Estimated by a model fitted to DFT

| crystal | symmetry | system | theory | remark | result |
|---|---|---|---|---|---|
| α-quartz SiO2 | - | first-neighbour pair formed by F on the O sublattice and the Zn-on-Si substitution | surrogate HSE06 | - | binding energy (positive if they attract) (Fermi level at the valence band's top) 1.09 eV |
| rutile GeO2 | P42/mnm | Al_Ge-Li_Ge pair | ML-HSE06 | - | binding energy of the +1 complex 0.96 eV |
| zinc-blende GaAs | - | Si on As's site next to interstitial Cl | ML-predicted HSE06 | shallow levels aren't counted | energy of the 0/-2 transition below the conduction band bottom 0.18 eV |
| HfZrO4 | Pc | Be on Zr's site next to interstitial O, an ordered alloy | ML-predicted HSE06 | shallow levels aren't counted | ε(-2/-4) − E_V 2.71 eV |
| monoclinic HfO2 | - | complex of a V_Hf vacancy and an extra, interstitial N atom | surrogate HSE06 | shallow levels aren't counted | E(-1/-2) − E_VBM 2.12 eV |
| 4H-SiC | P63mc | N_i defect immediately neighbouring Sr at a site normally held by C | surrogate HSE06 | - | binding energy (positive if they attract) (Sr_C(+2) + N_i(+1) → Sr_C–N_i(+3)) 1.53 eV |
| alpha-SnO | P4/nmm | N substituting for O paired with an extra H atom between lattice sites at nearest-neighbour distance | estimated HSE06 | - | binding energy with pair and constituents neutral 1.61 eV |
| h-BN | - | Se atom occupying a N site paired with a Si atom occupying a B site | ML-estimated HSE06 | - | energy released by the reaction Se_N(+1) + Si_B(+1) → Se_N–Si_B(+2) -1.42 eV |